Machine-learning estimates for possibly hypothetical materials (not calculations):

Task: estimate the ML-DFT (r2SCAN) result for monoclinic CaBeGeO$_{4}$·H$_{2}$O (Cc, No. 9) (remark: without LO-TO splitting).
Answer: top zone-centre optical mode 3363 cm^-1

Task: estimate the ML-DFT (r2SCAN) result for rhombohedral As$_{4}$CaCd$_{2}$In$_{4}$Se$_{3}$ (R3m, No. 160) (remark: without LO-TO splitting).
Answer: top zone-centre optical mode 250 cm^-1

Task: estimate the ML-r²SCAN+U result for tetragonal CsFeO$_{2}$ (I$\bar{4}$2d, No. 122) (remark: without LO-TO splitting).
Answer: top zone-centre optical mode 724 cm^-1

Q: What does ML-r²SCAN+U+rVV10 give for triclinic MoO$_{7}$Te$_{2}$ (P$\bar{1}$, No. 2) (remark: without LO-TO splitting)?
A: The top zone-centre optical mode is 942 cm^-1.